Values estimated by a neural network for known or invented materials (not calculations)

When hexagonal CaZrN (P-6m2) is calculated with ML-DFT-r2SCAN, the Young's modulus is 99 GPa.